## cubic Hf3N4 (I-43d), carbon substituting for nitrogen
ML-DD-RSH-CAM results
remark: further charges may be stable
(+/0) level relative to the valence band maximum: 0.29 eV

## cubic Y6Mg2N (Fm-3m), (110) surface plane
ML-r2SCAN meta-GGA results
work function φ: 3.23 eV

## monoclinic Sc4TiC2P3 (C2/m)
ML-r2SCAN meta-GGA results
bulk modulus B0: 128 GPa

## trigonal La4Ti3O12 (P-3)
ML-r2SCAN meta-GGA results
orientation-averaged linear expansion coefficient α(300 K): 10.9 ×10⁻⁶ K⁻¹

## Mo (100)–ML MoTe2 interface
ML-r²SCAN+rVV10 results
ideal work of separation (unrelaxed): 2.05 J m-2

## 34.2Ta2O5–40.3TiO2–25.5HfO2 glass (mol%)
ML-r²SCAN+rVV10 results
remark: a learned potential made the glass
Young's modulus of elasticity: 106 GPa

## Br impurity in Cu at T = 900 K
ML-r2SCAN meta-GGA results
free energy of grain boundary segregation: -1.09 eV

## hexagonal LaTh2Si6 (P6/mmm), (0001) surface plane
ML-RPBE results
RPBE adsorption energy of Cl: -1.52 eV

## 57SiO2–33ZrO2–10SrO glass (mol%)
ML-r²SCAN+rVV10 results
remark: a learned potential made the glass
Young's modulus of elasticity: 77 GPa

## orthorhombic Mg2RhIrO8 (Cmmm)
ML-r2SCAN meta-GGA results
remark: without LO-TO splitting
highest Γ-point phonon frequency: 780 1/cm

## rhombohedral ordered Ba0.5Sr0.5O (R-3m), hydrogen in an interstitial position
an ML model of the study of a defect (r²SCAN, against HSE06's band edges) results
remark: further charges may be stable
defect formation energy E_f (EF at midgap, most favorable chemical potentials): 0.50 eV

## rhombohedral ordered Ba2.25Sr0.75OF5 (R3m)
ML-r2SCAN meta-GGA results
modulus of rigidity: 26.4 GPa

## Cu3NbS4 (110) [P-43m]/Pt5Se4 (001) [P21/c] interface
ML-r²SCAN+rVV10 results
remark: this method failed a lab check
work of separation per unit area: 0.83 J m-2

## tetragonal Ca4LaTe5 (I4/m)
ML-r2SCAN meta-GGA results
estimated band gap: 0.00 eV

## orthorhombic Sb6Te3SeS2 (Cmmm)
ML-r2SCAN meta-GGA results
bulk resistivity at room temperature: 69 μΩ·cm

## trigonal KBaHf6N9 (P312), (11-20) surface plane
ML-r2SCAN meta-GGA results
ionization potential (IP): 3.57 eV